Machine-learning estimates, not calculations

We ran estimated r2SCAN+rVV10 on Cmcm YSi(010) on P63/mmc V2GaC(0001) and found that its work of separation per unit area is 2.7 J m-2.
When tetragonal Mn$_{2}$Au(110) deposited on bcc V(111) is calculated with estimated r2SCAN+rVV10, the work of separation per unit area is 3.6 J m-2.
We ran estimated r2SCAN+rVV10 on C15 ScNi$_{2}$(110) deposited on hexagonal Zr$_{5}$Ge$_{3}$(10$\bar{1}$0) and found that its work of separation per unit area is 3.6 J m-2.
We ran estimated r2SCAN+rVV10 on rhombohedral Al$_{2}$O$_{3}$(01$\bar{1}$2) deposited on tetragonal BaO$_{2}$(110) and found that its work of separation per unit area is 1.1 J m-2.
We ran estimated r2SCAN+rVV10 on cubic LuMg(110) deposited on tetragonal TaO$_{2}$(100) and found that its work of separation per unit area is 2.1 J m-2.
When P6/mmm YbSi2(11-21) on C2/m MgV2O6(10-1) is calculated with estimated r2SCAN+rVV10 (remark: this method failed a lab check: work of separation), the work of separation per unit area is 1.3 J m-2.
When fcc Th(100) deposited on orthorhombic Cr$_{3}$C$_{2}$(100) is calculated with estimated r2SCAN+rVV10, the work of separation per unit area is 3.5 J m-2.
When rhombohedral YOF(01$\bar{1}$2) deposited on ε-GaSe(0001) is calculated with estimated r2SCAN+rVV10, the work of separation per unit area is 0.4 J m-2.
We ran estimated r2SCAN+rVV10 on orthorhombic ZrGeTe$_{4}$(010) deposited on orthorhombic CuSbS$_{2}$(001) and found that its work of separation per unit area is 0.2 J m-2.
When fcc Au(111) deposited on cubic ZnSe(110) is calculated with estimated r2SCAN+rVV10 (remark: this method failed a lab check: work of separation), the work of separation per unit area is 0.7 J m-2.
When Fm-3m Cu(110) on Pnma Co2Si(100) is calculated with estimated r2SCAN+rVV10, the work of separation per unit area is 4.3 J m-2.
We ran estimated r2SCAN+rVV10 on Ce(001)/SrMoO$_{4}$(001) (remark: this method failed a lab check: a work of adhesion's change between two substrates) and found that its interface separation energy is 1.4 J m-2.
When cubic ScAl$_{3}$(110) deposited on cubic ScSb(100) is calculated with estimated r2SCAN+rVV10, the work of separation per unit area is 1.6 J m-2.
We ran estimated r2SCAN+rVV10 on fcc Pd(100) deposited on CsCl-type ThTe(110) and found that its work of separation per unit area is 3.9 J m-2.
We ran estimated r2SCAN+rVV10 on Rh(111)/RuB$_{2}$(210) (remark: this method has passed no lab check, and failed one on pairs that react) and found that its interface separation energy is 4.3 J m-2.
We ran estimated r2SCAN+rVV10 on SiO$_{2}$(100) (P4$_{3}$2$_{1}$2) deposited on trigonal Ge$_{2}$Sb$_{2}$Te$_{5}$(0001) and found that its work of separation per unit area is 0.7 J m-2.